Surrogate-model predictions

According to ML-estimated r2SCAN+rVV10, Nb4O5 (100) (P42/nmc) grown on SrNbO3 (100) (Pnma) has a work of interfacial separation of 2.67 J m-2.
According to ML-estimated r2SCAN+rVV10, Rh (111) (Fm-3m) grown on BaZnOS (011) (Cmcm) (remark: this method failed a lab check: work of separation) has a work of interfacial separation of 1.46 J m-2.
At the ML-estimated r2SCAN+rVV10 level, Fm-3m Ag(100) on Im-3m Fe(111) shows a work of interfacial separation of 2.38 J m-2.
At the ML-estimated r2SCAN+rVV10 level, K (110) deposited on rock salt-type NbC (001) (remark: this method has passed no lab check, and failed one on pairs that react) shows a work of separation (WoS) of 0.74 J m-2.